Compound & Space group & System & Theory & Remark & Ionisation energy [eV] \\
\hline
CaInPTe (101̄0) & P6₃mc, no. 186 & from the bulk band edges & ML-DFT-HSE06 & - & 4.6 \\
Ga₂MoO₆ (101̄) & P2₁/c, no. 14 & from the bulk band edges & ML-DFT-r2SCAN & - & 8.5 \\
MgNb₃FeO₁₀ (021) & C2/m, no. 12 & from the bulk band edges & ML-DFT-r2SCAN & - & 7.8 \\
BaCaZnAs₂ (130) & Cmc2₁, no. 36 & from the bulk band edges & ML-DFT-HSE06 & - & 3.2 \\
K₂HgO₂ (110) & I4/mmm, no. 139 & from the bulk band edges & ML-DFT-HSE06 & - & 5.1 \\
AgCd₂BO₄ (101) & I4̄2m, no. 121 & from the bulk band edges & ML-DFT-HSE06 & - & 6.1 \\
Cs₂KLiHg₂S₄ (101̄0) & P6₃/mmc, no. 194 & from the bulk band edges & ML-r2SCAN+rVV10 & - & 3.9 \\
Ba10(PO4)6S & P-3 & (20-21) surface, from the bulk band edges & ML-DFT-r2SCAN & - & 3.9 \\
Al₂SnTe (110) & I4̄2d, no. 122 & from the bulk band edges & ML-DFT-HSE06 & - & 5.0 \\
SrZnNiO₃ (111) & Pmmm, no. 47 & from the bulk band edges & ML-DFT-HSE06 & - & 4.8 \\
LiSrP (010) & Pnma, no. 62 & from the bulk band edges & ML-DFT-HSE06 & - & 3.7 \\
CsNaMoO4·2H2O & P212121 & (101) surface, from the bulk band edges & ML-DFT-HSE06 & - & 7.4 \\
ZnBi₂O₄ (110) & C2/c, no. 15 & from the bulk band edges & ML-DFT-HSE06 & - & 6.0 \\
KLaVPdSe2 & P-1 & (100) surface, from the bulk band edges & ML-r2SCAN+rVV10 & - & 2.9 \\
CdS (101̄2) & P6₄22, no. 181 & from the bulk band edges & ML-DFT-HSE06 & - & 6.5 \\
SiSn₃Se₄O₄ (101) & P2₁, no. 4 & from the bulk band edges & ML-DFT-r2SCAN & - & 6.5 \\
MnHfF₆ (101̄1) & R3̄, no. 148 & from the bulk band edges & ML-DFT-HSE06 & - & 8.9 \\
LaSm3Lu2O9 & Pccn & (010) surface, from the bulk band edges & ML-r2SCAN+U & 4f levels left out & 4.2 \\
Cd4S3Se & R3m & (11-20) surface, from the bulk band edges & ML-DFT-HSE06 & - & 6.4 \\
Fe₉(PO₄)₈ (11̄0) & P1̄, no. 2 & from the bulk band edges & ML-DFT-r2SCAN & - & 6.1 \\
Y2Cu(SO4)2(TeO3)2 & P-1 & (010) surface, from the bulk band edges & ML-DFT-r2SCAN & - & 6.9 \\
Tb₂S₃ (201̄) & C2/m, no. 12 & from the bulk band edges & ML-DFT-HSE06 & 4f levels left out & 6.7 \\
Hg₁₀H₁₈Mg₂N₄O₁₀ (010) & P1̄, no. 2 & from the bulk band edges & ML-r2SCAN+rVV10 & - & 5.3 \\
BaScON (021) & Pmmn, no. 59 & from the bulk band edges & ML-r2SCAN+U & - & 2.6 \\